ML estimates for real and hypothetical materials:

With ML-HSE06 + SOC, we obtain for the InGaAs (43.75% In)/In0.5Al0.1875Ga0.3125P heterojunction on a (001) In0.045Ga0.955As substrate (remark: this method failed a lab check) a hole barrier from the first layer into the second of 0.72 eV.

With ML-r2SCAN+rVV10, we obtain for melt-quenched amorphous B0.049C0.951:H (19 at.% H, 1.950 g/cm3) (remark: a learned potential made the glass) a formation energy of 0.37 eV/atom.

With ML-r2SCAN, we obtain for amorphous Al41Ti26Y17Ge16 oxide (remark: a learned potential made the glass) an estimated gap with tail states of 3.39 eV.

Calculations on β-Al0.25In0.25Ga1.5O3/β-Al1.25Ga0.75O3 on β-Al0.75Ga1.25O3(010) with an ML model of a dielectric-dependent hybrid + SOC (remark: this method failed a lab check) yield a hole barrier from the first layer into the second of 0.11 eV.

Calculations on Cu1 K2 Sb1 Se4(100) [I-4] with ML-r2SCAN yield a surface energy of 0.21 J/m².

Calculations on fluorine substituting for selenium in Sc2 Se2 Te1 [Immm] with ML-r2SCAN+rVV10 with HSE06 band edges (remark: further charges may be stable) yield a transition level above valence band (0/-1) of 1.52 eV.

Calculations on C6 Ga3 Mn4 Mo3 Zr2 [P-62m] with ML-r2SCAN yield an estimated band gap of 0.00 eV.

Calculations on tetragonal Cu2ZnSnS4(001) covered by rhombohedral LiNbO3(11-20), fit 2 with ML-r2SCAN+rVV10 (remark: this method failed a lab check) yield a work of separation of 0.80 J/m².

With ML-HSE06 + SOC, we obtain for the AlPSb (93.75% Sb)/In0.375Al0.625As0.4375Sb0.5625 heterojunction on a (001) GaSb substrate (remark: this method failed a lab check) an electron barrier from the first layer into the second of -0.30 eV.

Calculations on a neutral vacant rhodium site in Ga1 Mg2 Rh5 [Pbam] (Rh-rich limit) with ML-r2SCAN yield a formation energy of 1.13 eV.

With ML-r2SCAN, we obtain for Al9 La3 Pd2 [C2] an estimated band gap of 0.00 eV.

With ML-HSE06, we obtain for a vacant sulfur site in Mo6 O2 S5 Se5 [Cm] (remark: further charges may be stable) a transition level above valence band (+1/0) of 0.37 eV.

Calculations on Ba1 Mo2 O6(11-1) [C2/m] with ML-r2SCAN yield an ionization energy of 4.95 eV.

With ML-r2SCAN, we obtain for Mn1 Sb2(120) [Pnnm] a work function of 4.53 eV.

With ML-r2SCAN, we obtain for B4 Co4 Ge4 Nb3 Pr2(101) [I4/mmm] a work function of 4.02 eV.

Calculations on Au6 Ga2 Hg1 Mg3(100) [I4/mmm] with ML-RPBE yield an adsorption energy of O by RPBE of 0.31 eV.